These calculated values have been blurred a little, so none is exact

approximate HSE06 predicts that a pair made of lanthanum replacing zirconium and hydrogen in an interstitial position in ordered Hf₀.₅Zr₀.₅O₂ [Pc] (long-range-ordered alloy) (remark: the host may rearrange around La_Zr–H_i(+2); the host may rearrange around La_Zr(+1)) has an E_bind for (La(Zr)-Hᵢ)[2+] formed from La(Zr)[+] + Hᵢ[+] (isolated defects minus complex) of -0.35 eV.
approximate HSE06 predicts that a pair made of carbon replacing oxygen and sulfur replacing oxygen in monoclinic hafnium oxide [P2₁/c] (remark: a level of C_O–S_O may be missing) has a transition level ε(2+/+) measured from the VBM of 2.06 eV.
approximate HSE06 gives a pair made of tellurium replacing arsenic and the arsenic vacancy in AlAs (aluminum arsenide) (remark: Te_As–v_As can rearrange into a lower defect) an E_bind for (Te(As)-V(As))[2+] formed from Te(As)[+] + V(As)[+] (isolated defects minus complex) of -0.11 eV.
approximate HSE06 predicts that a pair made of magnesium at a substitutional site and a carbon interstitial in cubic diamond (carbon) (remark: Mg_C–C_i(+1) has rearranged away from the named sites) has a transition level ε(+/-) measured from the VBM of 2.69 eV.
approximate HSE06 predicts that a pair made of nitrogen replacing carbon and titanium replacing silicon in 4H-silicon carbide [P6₃mc] has an E_bind for (N(C)-Ti(Si))[0] formed from N(C)[+] + Ti(Si)[-] (isolated defects minus complex) of 1.33 eV.
approximate HSE06 gives a pair made of aluminum replacing boron and the boron vacancy in h-boron nitride (remark: Al_B–v_B(-2) has rearranged away from the named sites; Al_B–v_B(-3) has rearranged away from the named sites; Al_B–v_B(-3) may not be converged) a transition level ε(2-/3-) measured from the VBM of 4.76 eV.
approximate HSE06 gives S on Si's site next to a vacancy of Si in diamond cubic Si [Fd-3m] an E_bind for neutral pair from neutral constituents (isolated defects minus complex) of 2.91 eV.
approximate HSE06 gives platinum hopping between interstitial positions in monoclinic zirconia [P2₁/c] (charge state +2) a migration barrier along [1 0 1] of 3.78 eV.
approximate HSE06 predicts that a pair made of aluminum replacing germanium and hydrogen in an interstitial position in rutile germanium dioxide [P4₂/mnm] has an E_bind for (Al(Ge)-Hᵢ)[0] formed from Al(Ge)[-] + Hᵢ[+] (isolated defects minus complex) of 0.45 eV.
approximate HSE06 gives a pair made of nitrogen at a substitutional site and silicon at a substitutional site in Ge (germanium) an E_bind for (N(Ge)-Si(Ge))[0] formed from N(Ge)[0] + Si(Ge)[0] (isolated defects minus complex) of 0.5 eV.
approximate HSE06 predicts that a pair made of zinc replacing aluminum and the aluminum vacancy in AlN (aluminum nitride) (remark: Zn_Al–v_Al can rearrange into a lower defect; v_Al can rearrange into a lower defect) has an E_bind for neutral pair from neutral constituents (isolated defects minus complex) of 0.47 eV.
approximate HSE06 predicts that a pair made of sodium replacing magnesium and titanium replacing magnesium in MgO (magnesium oxide) has an E_bind for (Na(Mg)-Ti(Mg))[-] formed from Na(Mg)[-] + Ti(Mg)[0] (isolated defects minus complex) of 0.07 eV.
approximate HSE06 predicts that a sulfur divacancy in molybdenite (molybdenum disulfide) [P6₃/mmc] has a transition level ε(0/-) measured from the VBM of 0.98 eV.
approximate HSE06 predicts that a pair made of a silicon-on-nitrogen antisite and the nitrogen vacancy in beta-silicon nitride has an E_bind for (Si(N)-V(N))[2-] formed from Si(N)[-] + V(N)[-] (isolated defects minus complex) of 1.65 eV.
approximate HSE06 predicts that an oxygen divacancy in ZrSiO₄ (zirconium silicate) [I4₁/amd] has a transition level ε(4+/+) measured from the VBM of 3.37 eV.
approximate HSE06 predicts that a pair made of phosphorus replacing silicon and the silicon vacancy in zinc-blende Si₀.₅Ge₀.₅ (long-range-ordered alloy) (remark: P_Si–v_Si(-1) can rearrange into a lower defect; P_Si–v_Si(-2) can rearrange into a lower defect; P_Si–v_Si can rearrange into a lower defect) has a transition level ε(-/2-) measured from the VBM of 0.43 eV.
approximate HSE06 gives a pair made of beryllium replacing gallium and sulfur replacing oxygen in monoclinic gallium oxide (remark: S_O(+4) may not be converged; the host may rearrange around S_O(+4)) an E_bind for (Be(Ga)-S(O))[3+] formed from Be(Ga)[-] + S(O)[4+] (isolated defects minus complex) of 2.54 eV.
approximate HSE06 gives a pair made of gallium replacing aluminum and the oxygen vacancy in alpha-alumina a transition level ε(-/2-) measured from the VBM of 6.93 eV.
approximate r2SCAN predicts that ruthenium hopping between interstitial positions in bixbyite yttrium oxide [Ia3̄] (charge state +2) (remark: At the highest saddle the closed shell isn't the lowest electronic state; If the spin changes on the way, to 2 unpaired electrons, the barrier in r2SCAN could be as low as 3.00 eV; If the spin changes on the way, to 2 unpaired electrons, the barrier in HSE06 could be as low as 3.08 eV; If the spin changes on the way, to 4 unpaired electrons, the barrier in r2SCAN in the smaller cell could be as low as 3.35 eV) has a 3D migration energy barrier Em of 3.52 eV.
approximate HSE06 predicts that a pair made of nitrogen replacing oxygen and the oxygen vacancy in ZnO (zinc oxide) has an E_bind for (N(O)-V(O))[2+] formed from N(O)[0] + V(O)[2+] (isolated defects minus complex) of 0.25 eV.
approximate HSE06 gives a pair made of rhenium replacing tungsten and hydrogen in an interstitial position in 2H-tungsten diselenide (remark: the donor level of Re_W is probably too deep) an E_bind for (Re(W)-Hᵢ)[2+] formed from Re(W)[+] + Hᵢ[+] (isolated defects minus complex) of 0.03 eV.
approximate HSE06 gives Hf on Si's site next to a vacancy of Si in α-quartz SiO2 [P3221] (remark: Hf_Si–v_Si can rearrange into a lower defect) an E_bind for (Hf(Si)-V(Si))[0] formed from Hf(Si)[0] + V(Si)[0] (isolated defects minus complex) of 2.38 eV.
approximate HSE06 gives a pair made of aluminum replacing zinc and silicon replacing gallium in InGaZnO₄ (IGZO) [P2/m] (long-range-ordered alloy) an E_bind for neutral pair from neutral constituents (isolated defects minus complex) of 0.27 eV.
approximate HSE06 gives a pair made of nitrogen replacing oxygen and the oxygen vacancy in HfSiO₄ (hafnium silicate) [I4₁/amd] a transition level ε(+/-) measured down from the CBM of 3.43 eV.
approximate r2SCAN gives zirconium hopping between interstitial positions in bixbyite scandium oxide [Ia3̄] (charge state +2) a 3D migration energy barrier Em of 1.56 eV.
approximate HSE06 gives a pair made of lithium replacing zinc and hydrogen in an interstitial position in ZnSe (zinc selenide) an E_bind for (Li(Zn)-Hᵢ)[2-] formed from Li(Zn)[-] + Hᵢ[-] (isolated defects minus complex) of -0.28 eV.
approximate HSE06 predicts that Zn on Cu's site next to a vacancy of O in Cu2O [Pn-3m] has a transition level ε(+/0) measured from the VBM of 1.33 eV.
approximate HSE06 predicts that a pair made of silicon replacing lanthanum and the lanthanum vacancy in hexagonal lanthanum oxide [P3̄m1] (remark: the host may rearrange around Si_La–v_La(+1); Si_La–v_La can rearrange into a lower defect; the host may rearrange around v_La(0)) has an E_bind for (Si(La)-V(La))[+] formed from Si(La)[+] + V(La)[0] (isolated defects minus complex) of 0.76 eV.
approximate HSE06 predicts that La on Ca's site next to a vacancy of Ca in CaF2 [Fm-3m] has an E_bind for (La(Ca)-V(Ca))[-] formed from La(Ca)[+] + V(Ca)[2-] (isolated defects minus complex) of 0.97 eV.
approximate r2SCAN predicts that bromine hopping between interstitial positions in rhombohedral yttrium oxyfluoride [R3̄m] (charge state -1) (remark: In r2SCAN a form with the displaced host atom further from the guest, or the host further rearranged, lies up to 0.3 eV below the lowest compact form) has a migration energy barrier Em parallel to the (0 0 1) plane of 1.18 eV.
approximate r2SCAN gives ruthenium hopping between interstitial positions in ZnTe (zinc telluride) (charge state 0, unpaired electrons: 2) (remark: The search reached its limit of time before it had tried every likely hop, so a lower path is likelier than usual) a 3D migration energy barrier Em of 0.54 eV.
approximate HSE06 predicts that a pair made of nitrogen replacing oxygen and titanium replacing indium in bixbyite indium oxide has an E_bind for Fermi level in the middle of the gap (isolated defects minus complex) of 0.5 eV.